# A fitted model's guesses

Formula	Space group	Functional	Remark	Result
ZnTiOx glass (Zn:Ti = 59:41)	-	ML-r2SCAN+rVV10	a learned potential made the glass	density ρ 4.86 g cm⁻³
GaNi3Sn7Ge5	Pmmm	ML-DFT (PBEsol)	-	rigidity modulus 28.9 GPa
Y2Au6Zn	P-3m1	ML-r2SCAN meta-GGA	-	rigidity modulus 18.0 GPa
(001)-oriented TaTi2O surface	C2/c	ML-r2SCAN meta-GGA	-	E_vac − EF 3.75 eV
GaAs0.0625Sb0.9375/In0.625Al0.125Ga0.25As interface, coherently strained to (001)-oriented InP	-	ML-HSE06 + SOC	this method failed a lab check	barrier height for electrons going from GaAs0.0625Sb0.9375 to In0.625Al0.125Ga0.25As -0.77 eV
Tl3Bi2Cl9	P321	ML-r2SCAN+rVV10	-	effective mass of holes 1.28 m₀
(01-14)-oriented Ru6NiPb surface	P-3m1	ML-r2SCAN meta-GGA	-	surface formation energy 1.52 J/m^2
Nb3Te (111)/Ni3Si (110)	-	ML-r2SCAN+rVV10	this method failed a lab check	work of separation per unit area 5.13 J/m^2